Typical value at room temperature, ML-estimated elastic constant C33 of bismuth tungsten oxide (Bi6WO11): 160 GPa
ML-estimated elastic stiffness c_33 [Ba2CaTa3GaN8] = 267 gigapascals
For the Mo-Pt compound Mo0.8Pt0.2: ML-estimated elastic constant C33 ≈ 400 GPa